Estimates, from a fitted model

For each compound: ML-estimated direct gap [eV]; ML-estimated room-temperature thermal conductivity [W/(cm K)]; ML-estimated Young's modulus E [GPa]; ML-estimated shear modulus [GPa]; ML-estimated volume per atom V₀ [Å³]
Si<sub>3</sub>As<sub>3</sub>Pd: 1.30 0.051 110 42.1 19.80
FeC<sub>4</sub>N<sub>6</sub>: 3.43 0.048 40 15.1 14.60
P<sub>2</sub>S<sub>5</sub>: 2.96 0.036 21 8.5 25.2
NaNbBr6: 2.01 0.0070 17 6.5 31.0
Pb<sub>0.4</sub>Sr<sub>0.6</sub>Ti<sub>0.995</sub>Mn<sub>0.005</sub>O<sub>3</sub>: 3.60 0.026 200 81 12.16
Al2PbS4 (Pnma): 3.14 0.013 54 21.6 22.8
As<sub>0.92</sub>Sb<sub>0.08</sub>F<sub>5</sub>: 7.60 0.017 15 6.0 14.90
V<sub>2</sub>Cs<sub>3</sub>S<sub>11</sub>: 1.98 0.009 19 7.4 28.8
Tl<sub>2</sub>CdSiS<sub>4</sub>: 2.74 0.0056 31 12.1 25.0
MnN<sub>0.188</sub>S<sub>0.752</sub>: 2.09 0.038 80 33.1 17.26
FePrN<sub>2</sub>: 1.04 0.09 170 63 13.88
Cs<sub>2</sub>AgBiBr<sub>1.73</sub>I<sub>4.27</sub>: 2.10 0.0028 21 8.1 41.2
In<sub>6</sub>SiSe<sub>10</sub>: 2.00 0.009 41 16.0 27.3
Al9CrO12(RhO3)2 (P1): 3.35 0.061 310 120 9.23
NbLiS<sub>3</sub>: 1.11 0.017 59 23.6 18.86
Ga<sub>4</sub>SiC<sub>4</sub>: 2.60 0.10 240 99 12.40